Neural-network predictions for possibly hypothetical materials:

Q: What does ML-r2SCAN+rVV10 give for orthorhombic GeS(001) covered by cubic GeTe(111) (remark: this method failed a lab check)?
A: The work of separation is 0.39 J/m².

Task: estimate the ML-r2SCAN+rVV10 result for P21/m MoTe2(001) on Pnnm PtGe2(110) (remark: this method failed a lab check).
Answer: work of separation 0.56 J/m²

Task: estimate the ML-r2SCAN+rVV10 result for I4/mmm Pt2Si(101) on Fm-3m CaS(100) (remark: this method failed a lab check).
Answer: work of separation 0.98 J/m²

Q: What does ML-r2SCAN+rVV10 give for R3m BaTiO3(11-20) on Cc Cu2GeSe3(010) (remark: this method failed a lab check)?
A: The work of separation is 1.12 J/m².

Task: estimate the ML-r2SCAN+rVV10 result for cubic ErAuSn(110) covered by fluorite CaF<sub>2</sub>(111) (remark: this method failed a lab check).
Answer: work of separation 0.81 J/m²

Q: What does ML-r2SCAN+rVV10 give for tetragonal Cu<sub>2</sub>HgSiTe<sub>4</sub>(110) covered by cubic RbCl(100), coincidence cell 3 (remark: this method failed a lab check)?
A: The work of separation is 0.22 J/m².

Q: What does ML-r2SCAN+rVV10 give for cubic Y<sub>2</sub>Ti<sub>2</sub>O<sub>7</sub>(110) covered by cubic CdF<sub>2</sub>(110) (remark: this method failed a lab check)?
A: The work of separation is 1.32 J/m².

Task: estimate the ML-r2SCAN+rVV10 result for I4/mmm VNi3(001) on Cmcm CrB(111), fit 3 (remark: this method failed a lab check).
Answer: work of separation 5.35 J/m²

Q: What does ML-r2SCAN+rVV10 give for tetragonal SnO<sub>2</sub>(110) covered by olivine-type Ca<sub>2</sub>GeO<sub>4</sub>(100), coincidence cell 2 (remark: this method failed a lab check)?
A: The work of separation is 1.14 J/m².

Q: What does ML-r2SCAN+rVV10 give for brownmillerite-type Ca<sub>2</sub>Al<sub>2</sub>O<sub>5</sub>(110) covered by cubic CoSi<sub>2</sub>(110) (remark: this method failed a lab check)?
A: The work of separation is 1.21 J/m².

Task: estimate the ML-r2SCAN+rVV10 result for I-42d CuGaS2(110) on Fm-3m PbS(110) (remark: this method failed a lab check).
Answer: work of separation 0.58 J/m²

Q: What does ML-r2SCAN+rVV10 give for tetragonal Ca<sub>4</sub>Sb<sub>2</sub>O(001) covered by sillenite Bi<sub>12</sub>GeO<sub>20</sub>(110) (remark: this method failed a lab check)?
A: The work of separation is 0.95 J/m².

Q: What does ML-r2SCAN+rVV10 give for tetragonal CuGaS<sub>2</sub>(110) covered by wolframite InNbO<sub>4</sub>(010) (remark: this method failed a lab check)?
A: The work of separation is 0.99 J/m².

Task: estimate the ML-r2SCAN+rVV10 result for Cmc21 K2Se3(010) on P41212 MgAs4(101) (remark: this method failed a lab check).
Answer: work of separation 0.59 J/m²

Q: What does ML-r2SCAN+rVV10 give for cubic CoSi<sub>2</sub>(111) covered by hexagonal LiO(10-12) (remark: this method failed a lab check)?
A: The work of separation is 3.91 J/m².

Q: What does ML-r2SCAN+rVV10 give for monoclinic ScAl<sub>3</sub>N<sub>4</sub>(010) [wurtzite (11-20)] covered by hexagonal Si<sub>3</sub>N<sub>4</sub>(10-10) (remark: this method failed a lab check)?
A: The work of separation is 2.54 J/m².

Task: estimate the ML-r2SCAN+rVV10 result for hexagonal Cr<sub>2</sub>AlC(10-10) covered by rock-salt NaI(100) (remark: this method failed a lab check).
Answer: work of separation 0.44 J/m²

Q: What does ML-r2SCAN+rVV10 give for orthorhombic Sr<sub>3</sub>P<sub>4</sub>(010) covered by zinc-blende BeTe(110) (remark: this method failed a lab check)?
A: The work of separation is 0.64 J/m².

Q: What does ML-r2SCAN+rVV10 give for trigonal La<sub>2</sub>O<sub>3</sub>(0001) covered by tetragonal CuAlS<sub>2</sub>(110) (remark: this method failed a lab check)?
A: The work of separation is 1.31 J/m².

Task: estimate the ML-r2SCAN+rVV10 result for hexagonal Ru(0001) covered by trigonal Hf<sub>2</sub>N<sub>2</sub>S(0001) (remark: this method failed a lab check).
Answer: work of separation 2.58 J/m²

Q: What does ML-r2SCAN+rVV10 give for I4mm BaSrTi2O6(100) [perovskite (110)] on I-42d AgAlS2(103), fit 2 (remark: this method failed a lab check)?
A: The work of separation is 1.43 J/m².

Q: What does ML-r2SCAN+rVV10 give for tetragonal Ba<sub>2</sub>CaWO<sub>6</sub>(001) covered by pyrite-type RuSe<sub>2</sub>(100) (remark: this method failed a lab check)?
A: The work of separation is 0.87 J/m².

Task: estimate the ML-r2SCAN+rVV10 result for zinc-blende ZnTe(110) covered by fcc Pd(110) (remark: this method failed a lab check).
Answer: work of separation 2.26 J/m²

Q: What does ML-r2SCAN+rVV10 give for Pbam PbZrO3(001) on P63mc CdBr2(0001) [4H polytype] (remark: this method failed a lab check)?
A: The work of separation is 0.30 J/m².

Q: What does ML-r2SCAN+rVV10 give for orthorhombic PtO<sub>2</sub>(100) covered by orthorhombic GeAsSe(001) (remark: this method failed a lab check)?
A: The work of separation is 0.93 J/m².

Task: estimate the ML-r2SCAN+rVV10 result for orthorhombic K<sub>2</sub>PtS<sub>2</sub>(011) covered by perovskite LaLuO<sub>3</sub>(001) (remark: this method failed a lab check).
Answer: work of separation 0.62 J/m²

Q: What does ML-r2SCAN+rVV10 give for Fm-3m Au(100) on I4/m Ba2CaWO6(112) (remark: this method failed a lab check)?
A: The work of separation is 0.94 J/m².

Task: estimate the ML-r2SCAN+rVV10 result for tetragonal InGaAs<sub>2</sub>(100) [zincblende (110)] covered by hexagonal Mg(0001) (remark: this method failed a lab check).
Answer: work of separation 1.02 J/m²

Task: estimate the ML-r2SCAN+rVV10 result for zinc-blende AlSb(110) covered by cubic BaO(100) (remark: this method failed a lab check).
Answer: work of separation 0.79 J/m²

Q: What does ML-r2SCAN+rVV10 give for Cmcm BaPd(010) on Pna21 MgSiN2(010) (remark: this method failed a lab check)?
A: The work of separation is 1.09 J/m².

Task: estimate the ML-r2SCAN+rVV10 result for cubic AgSbF<sub>6</sub>(100) covered by bcc V(100) (remark: this method failed a lab check).
Answer: work of separation 4.42 J/m²

Task: estimate the ML-r2SCAN+rVV10 result for half-Heusler LiZnP(110) covered by stannite Ag<sub>2</sub>ZnSnS<sub>4</sub>(001) (remark: this method failed a lab check).
Answer: work of separation 0.74 J/m²